Crystal  Symmetry  Functional  Density [g/cm³]
La2CuPt  P21/m  ML-r²SCAN  8.89
Lu6Zr4AlPd11  Pna21  ML-r²SCAN  10.2